{"formula": "Sr4K2O5", "sg": "P-3m1, No. 164", "xc": "ML-r2SCAN+rVV10", "B_0 [GPa]": 65}
{"formula": "trigonal dititanium oxide (01-11)/hexagonal molybdenum diselenide (0001) interface", "xc": "ML-r2SCAN+rVV10 with HSE06 band edges", "remark": "this method failed a lab check", "n-type SBH [eV]": 0.5}
{"formula": "LaGa7O12", "sg": "C2/c", "case": "Si on Ga's site", "xc": "ML-DFT-HSE06", "remark": "further charges may be stable", "(+/0) level relative to the valence band maximum [eV]": 4.6}
{"formula": "cubic chromium(100)/orthorhombic scandium(III) selenide (001) interface", "xc": "ML-r2SCAN+rVV10 with HSE06 band edges", "remark": "this method failed a lab check", "n-type SBH [eV]": 0.2}
{"formula": "Y2O3 (yttrium oxide)", "sg": "P-3m1, No. 164", "case": "yttrium self-interstitial, in the growth that favours it most", "xc": "ML-r2SCAN with HSE06 band edges", "remark": "further charges may be stable", "formation energy (E_F = E_g/2) [eV]": 1.2}
{"formula": "zinc(0001)/calcium oxide (110) interface", "xc": "ML-r2SCAN+rVV10", "remark": "this method failed a lab check", "ideal work of separation (W_sep) [J/m^2]": 1.4}
{"formula": "LaAl0.5Lu0.5O3/Sr0.5Pb0.5HfO3 heterojunction grown on PbHfO3(001)", "xc": "an ML model of a dielectric-dependent hybrid + spin-orbit coupling", "remark": "this method failed a lab check", "valence band offset ΔE_v (positive if lower in Sr0.5Pb0.5HfO3) [eV]": -0.5}
{"formula": "SiSr3", "sg": "R-3m, No. 166", "xc": "ML-HSE06 with spin-orbit coupling", "estimated energy gap [eV]": 0.0}